Surrogate-model predictions

Within ML-estimated r2SCAN meta-GGA, interstitial Ag diffusion in bixbyite diindium trioxide (Ia-3, #206) (doubly positive) is found to have a migration barrier of 0.88 eV.

Interstitial In diffusion in rhombohedral lithium metatantalate (R3c, #161) (singly positive) was studied in ML-estimated HSE06 hybrid DFT, where its migration barrier equals 1.21 eV.